Estimated by a model fitted to DFT

With ML-predicted HSE, we obtain for a substitutional Cd impurity at the Hf site neighboring a substitutional Fe impurity at the Hf site in monoclinic HfO<sub>2</sub> (remark: shallow levels aren't counted) a (1−/2−) CTL above the VBM of 1.35 eV.
Calculations on a substitutional F impurity at the N site neighboring a substitutional S impurity at the N site in GaN with estimated HSE (remark: shallow levels aren't counted) yield a (3+/1+) CTL above the VBM of 1.94 eV.
Calculations on a Si-on-C antisite neighboring Ni in an interstitial position in 4H-SiC with ML-estimated HSE (remark: shallow levels aren't counted) yield a (1+/0) CTL above the VBM of 1.27 eV.
Calculations on Fe on Al's site next to interstitial O in α-Al2O3 [R-3c] with ML-HSE (remark: shallow levels aren't counted) yield a (3−/4−) CTL above the VBM of 8.03 eV.
Calculations on a substitutional Ga impurity at the O site neighboring Be in an interstitial position in ordered Hf<sub>0.5</sub>Zr<sub>0.5</sub>O<sub>2</sub> [Pc] (alloy in an ordered configuration) with ML-estimated HSE (remark: shallow levels aren't counted) yield a (7+/5+) CTL above the VBM of 1.99 eV.
Calculations on a substitutional Ta impurity at the Ga site neighboring F in an interstitial position in β-Ga<sub>2</sub>O<sub>3</sub> with ML-estimated HSE (remark: shallow levels aren't counted) yield a (0/1−) CTL above the VBM of 4.14 eV.
With ML-estimated HSE, we obtain for a substitutional Ba impurity at the Zr site neighboring a substitutional Ga impurity at the Zr site in monoclinic ZrO<sub>2</sub> (remark: shallow levels aren't counted) a (1−/3−) CTL above the VBM of 2.21 eV.
With ML-estimated HSE, we obtain for a substitutional Ag impurity at the Al site neighboring a substitutional Ca impurity at the Al site in AlN (remark: shallow levels aren't counted) a (0/1−) CTL above the VBM of 1.13 eV.
With ML-HSE, we obtain for an In-on-O antisite neighboring a substitutional Te impurity at the O site in bixbyite In<sub>2</sub>O<sub>3</sub> [Ia-3] (remark: shallow levels aren't counted) a (3+/1+) CTL above the VBM of 1.82 eV.
Calculations on C on Si's site next to Fe on Si's site in α-quartz SiO2 [P3221] with surrogate HSE (remark: shallow levels aren't counted) yield a (0/1−) CTL above the VBM of 2.4 eV.
Calculations on a substitutional C impurity at the La site neighboring Li in an interstitial position in hexagonal La<sub>2</sub>O<sub>3</sub> [P-3m1] with estimated HSE (remark: shallow levels aren't counted) yield a (3+/2+) CTL above the VBM of 0.54 eV.